Estimates for ideal, clean interfaces

crystal; theory; remark; W_sep [J m⁻²]
P-3m1 CaCd2As2 (0001) deposited on P-3m1 Tm2O2S (0001); ML-r²SCAN+rVV10; -; 0.72
B-terminated AlB2 (0001)/Ag (001) interface; ML-r²SCAN+rVV10; this method has passed no lab check, and failed one on pairs that react; 2.05
I-42m Cu2HgGeS4 (110) deposited on P21/m HfSe3 (10-1); ML-r²SCAN+rVV10; -; 0.42
I4/mcm Fe2B (211) deposited on I4/mmm Sm2O2Te (101); ML-r²SCAN+rVV10; this method failed a lab check: work of separation; 1.52
Pnma Ru2Si (001) deposited on Cc Ga2Se3 (010); ML-r²SCAN+rVV10; this method failed a lab check: work of separation; 2.27
F-43m GaAs (111)B deposited on Pnma BaCl2 (001); ML-r²SCAN+rVV10; -; 0.44
Pmn21 AgCd2GaS4 (100) deposited on Fm-3m Na2Se (110); ML-r²SCAN+rVV10; -; 0.58
I4/mmm La2O2Te (103) deposited on Cmcm BaCu4S3 (011); ML-r²SCAN+rVV10; -; 1.1
P63/mcm Zr5Ge3 (10-10) deposited on Pn-3m Ag2O (110); ML-r²SCAN+rVV10; this method failed a lab check: work of separation; 5.91
Fm-3m K2S (111) deposited on Pn-3m Cu2O (111); ML-r²SCAN+rVV10; -; 0.62
P4/nmm ZrSiS (001) deposited on Pnma Cr3C2 (001); ML-r²SCAN+rVV10; -; 2.19
P6/mmm VB2(10-11) on F-43m CdS(111)A; ML-r²SCAN+rVV10; this method failed a lab check: work of separation; 1.22